A fitted model's guesses for possibly hypothetical materials (not simulated directly)

When Al2Mn3Ti (P4/mmm, tetragonal) is calculated with ML-r²SCAN, the estimated Eg is 0.00 eV.